Surrogate-model predictions

When Pm-3n Nb3Au(110) on P-4m2 AlInAs2(100) [zincblende (110)] is calculated with surrogate r²SCAN+rVV10 (remark: this method failed a lab check: work of separation), the work of separation is 2.78 J/m².